Throughout this document, values are a machine-learned model's estimates of what the named functional would produce, not calculations or measurements. Some random noise has been added.

If ML-estimated r2SCAN is used for a substitutional P atom where ZrVSi (relaxed from COD 9008332) meets SiGe(001) (remark: an idealized interface), the resulting interfacial segregation energy is about -1.07 eV.
Applied to one Se atom in place of a host Si atom in the interfacial region of TaSi2 (CrSi2 type)/SiGe(110) (remark: an idealized interface), ML-estimated r2SCAN gives the dopant segregation energy (best interface site relative to the semiconductor interior, negative if the interface is preferred) as about -2.11 eV.
This section concerns the Zr interstitial placed at the amorphous Al2Ti2O7-on-Si(001) interface (remark: an idealized interface; a learned potential made the glass), whose interfacial dopant segregation energy in ML-estimated r2SCAN is about -1.4 eV.
Within the ML-estimated r2SCAN approximation, the energy of segregation (dopant at the optimal interface site minus dopant in the semiconductor) for a single Hf interstitial at the junction of Tl and Ge(110) (remark: an idealized interface) takes the value about -2.2 eV.
For the dopant segregation energy for an interface between Pt3Sn (relaxed from COD 1523555) and Si(001) containing substitutional Sb (remark: an idealized interface), the ML-estimated r2SCAN value is about -1.14 eV.
The segregation energy that ML-estimated r2SCAN assigns to Bi occupying one Si site at the Ti2In5/Si(111) interface (remark: an idealized interface) is -1.5 eV.
Result for a single In atom replacing Si at the interface between Ta2C and Si(001) (remark: an idealized interface), ML-estimated r2SCAN level, segregation energy (energy change on moving the dopant from inside the semiconductor to its most stable interface site): about -1.2 eV.
The entry for one Ni atom in an interstitial position sitting between the amorphous Zr0.7La0.3O1.85 film and the Si(001) surface (remark: an idealized interface; a learned potential made the glass) records the ML-estimated r2SCAN segregation energy (energy change on moving the dopant from inside the semiconductor to its most stable interface site) as about 0.3 eV.
[ML-estimated r2SCAN] The interface segregation energy for the Mn interstitial at the interface between CaGe (CrB type) and Ge(110) (remark: an idealized interface) is -1.4 eV.
Estimated best-site segregation energy for the Ca/Si(001) heterointerface hosting the C interstitial (remark: an idealized interface) (ML-estimated r2SCAN): -3.27 eV.
